Estimates from a network trained on simulations for known or invented materials:

Within ML-HSE06 + SOC, the GaSb0.4375P0.5625/Al0.875In0.125As heterojunction on InP(001) (remark: this method failed a lab check) is found to have a conduction band step from the first layer to the second layer of 0.01 eV.
InAs/Al0.125Ga0.875P on InAs(001) was studied in ML-HSE06 + SOC (remark: this method failed a lab check), where its conduction band step from the first layer to the second layer equals 0.37 eV.